Properties predicted by machine learning for known or invented materials.

a SrGeO3/BiAl0.75Sc0.25O3 heterostructure, strained to BiAl0.75Sc0.25O3 (001) was studied in an ML model of a dielectric-dependent hybrid + SOC (remark: this method failed a lab check), where its electron barrier from the first layer into the second equals 1.72 eV.

Within ML-DFT-r2SCAN, the (001) surface of TiPd2Au in Pmmn is found to have a work function of 4.73 eV.

Within ML-DFT-r2SCAN, amorphous Ta69Sc12La11Si8 oxide (remark: a learned potential made the glass) is found to have a formation energy of -3.07 eV/atom.

glassy 56.2Y2O3-26.6TiO2-17.2ZrO2 (mol%) was studied in ML-r2SCAN with HSE06's shift (remark: a learned potential made the glass; this method failed a lab check), where its predicted Tauc gap equals 4.60 eV.

Within ML-DFT-r2SCAN, Li3Cu6AgCl16 in P-42m is found to have an electron effective mass of 10.9 electron masses.

TaPt3 on BP(110) was studied in ML-DFT-r2SCAN, where its interface energy equals 1.84 J/m².

Fr2AgInCl6 in Ima2, no. 46 was studied in ML-r2SCAN+rVV10 (remark: without LO-TO splitting), where its highest zone-center phonon equals 300 cm⁻¹.

HgAuSnF7 in Pc was studied in ML-DFT-r2SCAN, where its formation energy equals -1.93 eV per atom.

Within ML-DFT-r2SCAN, CdGaBiSe in P-6m2 is found to have a bulk modulus of 44.4 GPa.

Within ML-DFT-r2SCAN, the (131) Ti2NbV2NiN2O4 surface in Cmcm, no. 63 is found to have a surface energy of 1.66 J/m².

Within ML-DFT-r2SCAN, glassy 48.1Al2O3-34.1ZrO2-17.8GeO2 (mol%) (remark: a learned potential made the glass) is found to have a static dielectric constant of 11.7.

Within ML-DFT-r2SCAN, CoNi in P4/mmm, no. 123 is found to have a shear modulus of 101 GPa.

SbPO2Cl6 in P21/c, no. 14 was studied in ML-r2SCAN+rVV10, where its formation energy equals -1.26 eV per atom.

Within an ML model of a dielectric-dependent hybrid + SOC, a PbHf0.5Ti0.5O3/PbHf0.25Ge0.75O3 heterostructure, strained to SrHfO3 (001) (remark: this method failed a lab check) is found to have a hole barrier from the first layer into the second of 0.13 eV.

Within ML-r2SCAN+rVV10 with HSE06 band edges, an interstitial H atom (H_i) in LiLaSeS in Cc, no. 9 (under the most favorable growth conditions for the defect) (remark: further charges may be stable) is found to have a formation energy with Fermi level in mid gap of 1.24 eV.

IrCo4Al3 in R-3m, no. 166 was studied in ML-DFT-PBEsol, where its phonon-limited resistivity at 300 K equals 14.6 μΩ cm.